The following values are all machine-learning estimates of the named functional's results, rather than calculations or measurements. Some random noise has been added.

Modelling silicon containing Sc at a site normally held by Si and substitutional B on the Si site as nearest neighbours with ML-predicted HSE06, one finds that the association energy (energy released on pairing, with all species neutral) is 1.0 eV.
Entry for Cu at an interstitial site at the interface of SiGe(110) with an overlayer of Ir (fcc) (remark: an idealized interface): ML-predicted r2SCAN segregation energy (minimum dopant energy over interface sites minus its energy within the semiconductor) = about -2.2 eV.
At the ML-predicted r2SCAN level, the relaxed work of separation for the Ce(111)/rock salt-type ZrC(001) stack with Si at an areal density of 11.8 nm^-2 between the layers (remark: not checked against measurements) is about 2.3 J/m².
With exchange and correlation described by ML-predicted HSE06, the defect binding energy (pair and separate parts all uncharged, positive means bound) for N substituting for O directly beside substitutional Hf on the Al site in rhombohedral LaAlO3 is about 3.6 eV.
For the minimum segregation energy (interface minus semiconductor interior, at the most favourable site) of the As-on-Si substitution at the amorphous SiO2/SiGe3(001) interface (remark: an idealized interface; a learned potential made the glass), ML-predicted r2SCAN yields -0.2 eV.
At the ML-predicted r2SCAN level, the solute segregation energy (energy with the dopant at its preferred interface site less that with it in the semiconductor) for Al at an interstitial site at the boundary between Si(111) and a film of Ti3Pt5 (remark: an idealized interface) is about -3.2 eV.
Modelling a single Pt interstitial at the interface that Si(001) forms with amorphous Sc0.9Hf0.1O1.55 (remark: an idealized interface; a learned potential made the glass) with ML-predicted r2SCAN, one finds that the segregation energy per atom (most stable interface position minus a position inside the semiconductor) is about -0.2 eV.
Within ML-predicted r2SCAN, the energy of segregation (dopant at the optimal interface site minus dopant in the semiconductor) for an interface between Ca5Si3 (relaxed from COD 1525743) and Ge(111) containing Al at an interstitial site (remark: an idealized interface) comes to -1.8 eV.
For a system consisting of Sn occupying one Ge site sitting between the Hf2Ni film and the Ge(001) surface (remark: an idealized interface), the ML-predicted r2SCAN segregation energy per dopant atom is -0.6 eV.
For SiO2(101) (α-cristobalite structure) covered first with 4.9e14 atoms/cm² of F and then with Pt(111) (remark: not checked against measurements), we find the ML-predicted r2SCAN relaxed work of separation (impurity left on the energetically preferred surface) to be 0.57 J/m2.
For a system consisting of the nearest-neighbour configuration of the Ta_i defect and Zn on a host lattice site in germanium (remark: all defects neutral), the ML-predicted HSE06 binding energy is about 1.71 eV.
What does ML-predicted r2SCAN+rVV10 give for the relaxed separation work of the Pt(001)-on-ZrO2(001) (tetragonal zirconia structure) interface carrying Ti at a dose of 3.1e14 cm^-2 (remark: this method failed a lab check: a work of adhesion's change between two substrates)? 1.7 J/m2.
The work of separation that ML-predicted r2SCAN+rVV10 assigns to Pt3Sn(111) in contact with litharge-type PbO(001) across an interface containing 6.3 atoms/nm² of O (remark: this method failed a lab check: a work of adhesion's change between two substrates) is 0.81 J/m2.
The predicted relaxed work of separation (cost per unit area of detaching the film, with the impurity on the more favourable face) for the Ag(111)/C-ended tungsten carbide-type WC(0001) boundary decorated with 5.9e14 atoms/cm² of S (remark: this method has passed no lab check, and failed one on pairs that react), using ML-predicted r2SCAN+rVV10, is about 0.7 J/m2.
For AlAs (F-43m) containing the Ba_Al substitutional defect and the O interstitial as nearest neighbours, we find the ML-predicted HSE06 binding energy (separated minus paired, all defects neutral) to be about 1.56 eV.
If you need the segregation energy (dopant energy at the best interface site minus that inside the semiconductor) for an interstitial vanadium atom at the plane of contact between TiN (rock salt) and Ge(110) (remark: an idealized interface), ML-predicted r2SCAN gives -3.71 eV.
ML-predicted r2SCAN | Zn substituting for Si at the junction of ZrGe2 (C49) and Si(001) (remark: an idealized interface) | bulk-to-interface transfer energy (dopant energy at the best interface site minus that in the semiconductor) | about -1.87 eV
If ML-predicted r2SCAN is used for the amorphous Al0.9Mg0.1O1.45/SiGe(001) interface with a single Zn atom replacing Si (remark: an idealized interface; a learned potential made the glass), the resulting segregation energy (final minus initial energy as the dopant leaves the semiconductor interior for the best interface site) is -0.40 eV.
